Crystal & Space group & Case & Functional & Remark & Result \\
\hline
Fd-3m LaPt2(110) on P-3m1 MgBr2(0001) & - & - & ML-r²SCAN+rVV10 & this method failed a lab check & work of separation per unit area 0.36 J m-2 \\
film of Nb$_{2}$S$_{5}$ on GaN & - & - & ML-r²SCAN with hybrid band edges & a learned potential made the glass; this method failed a lab check & ΔE$_{c}$ (Nb$_{2}$S$_{5}$ relative to GaN) 0.84 eV \\
Sr$_{2}$Pd$_{2}$Ga & Immm, no. 71 & - & ML-r²SCAN & - & formation enthalpy -0.68 eV atom⁻¹ \\
Ti$_{2}$PdPtCu$_{2}$In$_{2}$ & Cm, no. 8 & - & ML-r²SCAN & - & formation enthalpy -0.46 eV atom⁻¹ \\
MgAu$_{5}$In$_{4}$ & P1, no. 1 & ($\bar{1}$11) surface & ML-r²SCAN & - & surface energy γ 0.61 J m-2 \\
Bi$_{2}$WO$_{7}$ & Pc, no. 7 & (010) surface & ML-r²SCAN+rVV10 & - & ionization potential 6.95 eV \\
largely disordered MoPb–HfO$_{2}$ interface, with 4.5 interfacial O atoms per nm² & - & - & ML-r²SCAN & a learned potential made the glass; this method failed a lab check & eWF 4.55 eV \\
trigonal Er$_{2}$O$_{2}$Se(0001)/orthorhombic AlInN$_{2}$(010) [wurtzite (10-10)] interface & - & - & ML-r²SCAN+rVV10 with HSE06 band edges & 4f levels left out & ΔE$_{v}$ (Er$_{2}$O$_{2}$Se relative to AlInN$_{2}$) 0.84 eV \\
amorphous SiO$_{2}$/HfO$_{2}$ gate stack with 50% Eu–50% Ho oxide dipole layer & - & - & ML-r²SCAN & a learned potential made the glass; this method failed a lab check; the HfO2 is largely crystalline & V$_{th}$ shift -0.395 V \\
Sc$_{14}$Te$_{16}$Pd$_{7}$Rh & P$\bar{3}$m1, no. 164 & - & ML-r²SCAN+rVV10 & - & shear modulus μ 32.1 GPa \\
amorphous Ga$_{5}$Ge$_{22}$Te$_{73}$ (at.%) & - & - & ML-r²SCAN+D3 & a learned potential made the glass & ΔE$_{form}$ 0.03 eV atom⁻¹ \\
NaYbC$_{2}$Sb$_{6}$ & P$\bar{1}$, no. 2 & - & ML-HSE06 & - & predicted bandgap 0.00 eV \\